crystal, symmetry, case, functional, remark, ε(+/0) − E_v [eV]
Na₁₄Cd₂O₉, P-3, In-on-Cd substitution, ML-HSE06 hybrid DFT, further charges may be stable, 2.83
Cs₃RbSc₃AlO₈, C2, vacancy on the Al sublattice, ML-r2SCAN with HSE06 band edges, further charges may be stable, 1.38
Ca3SnO, Pm-3m, N on Sn's site, ML-HSE06 hybrid DFT, further charges may be stable, 0.22
Ga₄SiO₈, C2/m, Mn-on-Ga substitution, ML-HSE06 hybrid DFT, further charges may be stable, 1.49
Cu₂GaCS₄, P2₁, Si-on-Cu substitution, ML-HSE06 hybrid DFT, further charges may be stable, 1.19
FeIn2Te4, Pmn21, Sr on Te's site, ML-r2SCAN+rVV10 with HSE06 band edges, further charges may be stable, 0.62
Ag₂SnTeS₂, Imm2, Sn-on-Ag antisite defect, ML-r2SCAN+rVV10 with HSE06 band edges, further charges may be stable, 0.91
Al₂Cd₄Te₄SO₂, P2₁, Te self-interstitial, ML-r2SCAN+rVV10 with HSE06 band edges, further charges may be stable, 0.53
BiIn2GaS6, P21/m, Si on Ga's site, ML-r2SCAN+rVV10 with HSE06 band edges, further charges may be stable, 2.60
Tb₃AgSiSe₇, P6₃, La-on-Ag substitution, ML-r2SCAN with HSE06 band edges, further charges may be stable; 4f levels left out, 2.07
cesium tetrahydroborate, P4₂/nmc, B self-interstitial, ML-HSE06 hybrid DFT, further charges may be stable, 4.86
Mg3As2, P-3m1, As vacancy, ML-DD-RSH-CAM, further charges may be stable, 1.55
palladium thiophosphate, P-3m1, vanadium-on-Pd substitution, ML-r2SCAN+rVV10 with HSE06 band edges, further charges may be stable, 1.39
KLaTe₂, R-3m, F-on-Te substitution, ML-HSE06 hybrid DFT, further charges may be stable, 2.15
Bi₂Te₂Se, R-3m, vacancy on the Se sublattice, ML-HSE06 hybrid DFT, further charges may be stable, 0.66
Ca₃MgO₄, Cmmm, La-on-Mg substitution, ML-DD-RSH-CAM, further charges may be stable, 6.57